Learned estimates of DFT results for possibly hypothetical materials:

amorphous SiO2–Nb2O5 (94.2 mol% SiO2, 5.8 mol% Nb2O5) by ML-r2SCAN+rVV10 (remark: a learned potential made the glass) => formation energy -2.96 eV/atom
amorphous (ZrO2)0.824(K2O)0.176 by ML-r2SCAN+rVV10 (remark: a learned potential made the glass) => formation energy -3.39 eV/atom
amorphous Si80Al20 (density 2.225 g/cm³) by ML-r2SCAN+rVV10 (remark: a learned potential made the glass) => formation energy 0.21 eV/atom
amorphous Si24Se60S16 (at.%) by ML-r2SCAN+rVV10 (remark: a learned potential made the glass) => formation energy -0.32 eV/atom
amorphous Co50Al29Hf21 oxide by ML-r2SCAN+rVV10 (remark: a learned potential made the glass) => formation energy -2.71 eV/atom
amorphous C61H39 (density 2.788 g/cm³) by ML-r2SCAN+rVV10 (remark: a learned potential made the glass) => formation energy 0.32 eV/atom
amorphous Ge13As21Te61Si5 by ML-r2SCAN+rVV10 (remark: a learned potential made the glass) => formation energy 0.07 eV/atom
amorphous Si50Ca36Hf14 oxide by ML-r2SCAN+rVV10 (remark: a learned potential made the glass) => formation energy -3.26 eV/atom
amorphous Ge16As24Se60 (at.%) by ML-r2SCAN+rVV10 (remark: a learned potential made the glass) => formation energy -0.11 eV/atom
amorphous Al95H5 (at.%, density 2.381 g/cm³) by ML-r2SCAN+rVV10 (remark: a learned potential made the glass) => formation energy 0.14 eV/atom
amorphous Si65Sc35 oxide by ML-r2SCAN+rVV10 (remark: a learned potential made the glass) => formation energy -3.21 eV/atom
amorphous Si0.61Ca0.25Al0.14O0.67N0.67 by ML-r2SCAN+rVV10 (remark: a learned potential made the glass) => formation energy -2.16 eV/atom
amorphous Ge30Te31Se39 (at.%) by ML-r2SCAN+rVV10 (remark: a learned potential made the glass) => formation energy -0.08 eV/atom
amorphous SnO2–In2O3–Ga2O3 (75 mol% SnO2, 14.4 mol% In2O3, 10.6 mol% Ga2O3) by ML-r2SCAN+rVV10 (remark: a learned potential made the glass) => formation energy -1.79 eV/atom
amorphous Co72B13P15 (at.%) by ML-DFT (r2SCAN) (remark: a learned potential made the glass) => formation energy -0.09 eV/atom
amorphous (Al2O3)0.6(Sc2O3)0.3(Na2O)0.1 by ML-r2SCAN+rVV10 (remark: a learned potential made the glass) => formation energy -3.33 eV/atom
amorphous Ag43Sb25S32 by ML-r2SCAN+rVV10 (remark: a learned potential made the glass) => formation energy -0.02 eV/atom
amorphous Al0.57B0.31Zr0.12O0.85N0.48 by ML-r2SCAN+rVV10 (remark: a learned potential made the glass) => formation energy -2.36 eV/atom
amorphous Zn37In23Sn22Zr18 oxide by ML-r2SCAN+rVV10 (remark: a learned potential made the glass) => formation energy -2.10 eV/atom
amorphous Si64Fe25Al11 oxide by ML-r2SCAN+rVV10 (remark: a learned potential made the glass) => formation energy -2.82 eV/atom
amorphous Fe65B23Cr12 by ML-DFT (r2SCAN) (remark: a learned potential made the glass) => formation energy 0.07 eV/atom
amorphous Si92Ge5Ba3 oxide by ML-r2SCAN+rVV10 (remark: a learned potential made the glass) => formation energy -2.92 eV/atom
amorphous Hf47Si41Al12 oxynitride with 50% N by ML-r2SCAN+rVV10 (remark: a learned potential made the glass) => formation energy -2.33 eV/atom
amorphous Hf50Co50 oxide by ML-r2SCAN+rVV10 (remark: a learned potential made the glass) => formation energy -2.88 eV/atom
amorphous Ge32Si20O12H36 (at.%, density 2.336 g/cm³) by ML-r2SCAN+rVV10 (remark: a learned potential made the glass) => formation energy -0.18 eV/atom
amorphous Sn51La49 oxide by ML-r2SCAN+rVV10 (remark: a learned potential made the glass) => formation energy -2.70 eV/atom
amorphous Fe73Ti27 oxide by ML-r2SCAN+rVV10 (remark: a learned potential made the glass) => formation energy -2.45 eV/atom
amorphous (La2O3)0.25(ZrO2)0.485(Nb2O5)0.197(Bi2O3)0.068 by ML-r2SCAN+rVV10 (remark: a learned potential made the glass) => formation energy -3.32 eV/atom
amorphous Ge50Si12Se38 (at.%) by ML-r2SCAN+rVV10 (remark: a learned potential made the glass) => formation energy -0.07 eV/atom
amorphous Al0.64Zr0.24Ca0.12O0.99N0.38 by ML-r2SCAN+rVV10 (remark: a learned potential made the glass) => formation energy -2.76 eV/atom
amorphous O5H95 (at.%, density 2.423 g/cm³) by ML-r2SCAN+rVV10 (remark: a learned potential made the glass) => formation energy -0.23 eV/atom
amorphous Al0.5B0.5O0.27N0.82 by ML-r2SCAN+rVV10 (remark: a learned potential made the glass) => formation energy -1.57 eV/atom